## tetragonal Sb2 Si1 Y4 in I-42d
ML-r²SCAN+rVV10 results
Drude plasma energy ħΩ_p: 1.8 eV

## cubic Ca12 In1 Zn6 in Im-3
ML-DFT (r2SCAN) results
Drude plasma energy ħΩ_p: 2.2 eV

## monoclinic In1 Mn6 Sr2 in C2/m
ML-DFT (r2SCAN) results
Drude plasma energy ħΩ_p: 1.9 eV

## rhombohedral In3 Rh4 S2 Se6 in R-3m
ML-r²SCAN+rVV10 results
Drude plasma energy ħΩ_p: 1.9 eV

## tetragonal ordered Sr1.5Ca0.5Mg in P4/mmm
ML-DFT (r2SCAN) results
Drude plasma energy ħΩ_p: 3.6 eV

## orthorhombic In5 Nb1 Ti6 in Cmmm
ML-DFT (r2SCAN) results
Drude plasma energy ħΩ_p: 1.9 eV

## monoclinic Au3 Pd4 Sb2 in C2/m
ML-DFT (r2SCAN) results
Drude plasma energy ħΩ_p: 5.4 eV

## tetragonal Al3 Ga2 Te2 Zn1 in P-4m2
ML-DFT (r2SCAN) results
Drude plasma energy ħΩ_p: 4.5 eV

## orthorhombic Al3 Cu1 Fe13 Th1 in Pmmm
ML-DFT (r2SCAN) results
Drude plasma energy ħΩ_p: 3.4 eV

## tetragonal Au7 Mg1 Rh7 Sc8 Zn9 in P-42m
ML-DFT (r2SCAN) results
Drude plasma energy ħΩ_p: 4.0 eV

## monoclinic Hf8 Sn2 Zn1 in C2/m
ML-DFT (r2SCAN) results
Drude plasma energy ħΩ_p: 2.2 eV

## cubic Mo1 Ni1 Sb1 in F-43m
ML-DFT (r2SCAN) results
Drude plasma energy ħΩ_p: 3.0 eV

## orthorhombic Al1 Ca1 Rh1 in Cmcm
ML-DFT (r2SCAN) results
Drude plasma energy ħΩ_p: 4.3 eV

## Zr5CuGe2Bi2As in P63/mmc
ML-DFT (r2SCAN) results
Drude plasma energy ħΩ_p: 2.3 eV

## cubic Ca1 Co6 La12 in Im-3
ML-DFT (r2SCAN) results
Drude plasma energy ħΩ_p: 1.9 eV

## hexagonal Ba6 Sb2 Sc6 Sr14 W1 in P-62m
ML-DFT (r2SCAN) results
Drude plasma energy ħΩ_p: 1.0 eV

## Y8SeP3S3 in P4/mmm
ML-DFT (r2SCAN) results
Drude plasma energy ħΩ_p: 3.7 eV

## Ca4Hg9Bi12Te2 in C2/c
ML-r²SCAN+rVV10 results
Drude plasma energy ħΩ_p: 2.3 eV

## BaCa2 in Fd-3m
ML-DFT (r2SCAN) results
Drude plasma energy ħΩ_p: 1.9 eV

## Ti6In3Al in P21/m
ML-DFT (r2SCAN) results
Drude plasma energy ħΩ_p: 1.5 eV

## trigonal Sb6 Si1 Zr10 in P-31m
ML-DFT (r2SCAN) results
Drude plasma energy ħΩ_p: 2.4 eV

## hexagonal Bi2 Sn1 Ti6 in P-62m
ML-DFT (r2SCAN) results
Drude plasma energy ħΩ_p: 1.3 eV

## K5Te in Pmmn
ML-DFT (r2SCAN) results
Drude plasma energy ħΩ_p: 2.6 eV

## trigonal Cu8 Sc6 Si5 W2 Y4 in P-3m1
ML-DFT (r2SCAN) results
Drude plasma energy ħΩ_p: 1.9 eV